Estimates from a network trained on simulations (not calculations):

When a neutral vacant O site in CaYAlO₄ (space group I4mm) is calculated with ML-r²SCAN, the change in net magnetic moment per vacancy is -0.002 μB.
We ran ML-r²SCAN on a neutral O vacancy in Sr13Ta16O48 (space group Fm-3m) and found that its change in net magnetic moment per vacancy is 0.002 μB.
When a neutral vacant N site in Ba₃Al₂N₄ (space group P2₁2₁2₁) is calculated with ML-r²SCAN, the change in net magnetic moment per vacancy is 1.025 μB.
When a neutral vacant O site in CsAgO (space group I4/mmm) is calculated with ML-HSE, the change in net magnetic moment per vacancy is -0.002 μB.
We ran ML-r²SCAN on a neutral vacant Cu site in Nb₂VCu₃Te₆ (space group P4̄m2) and found that its change in net magnetic moment per vacancy is 0.004 μB.
When a neutral vacant O site in PdGa₂O₄ (space group Fd3̄m) is calculated with ML-r²SCAN, the change in net magnetic moment per vacancy is -0.002 μB.
We ran ML-r²SCAN on a neutral vacant Ba site in Ba₆Ir (space group Pnma) and found that its change in net magnetic moment per vacancy is 0.010 μB.
When a neutral Nd vacancy in Nd28Se2O41 (space group P-3) is calculated with ML-r²SCAN (remark: 4f moments left out), the change in net magnetic moment per vacancy is 0.996 μB.